These calculated values have been blurred a little, so none is exact

When the Nb_Zr-F_i pair in monoclinic ZrO2 is calculated with approximate HSE06 (remark: Nb_Zr–F_i can rearrange into a lower defect), the location of ε(0/-1) above the valence band edge is 4.17 eV.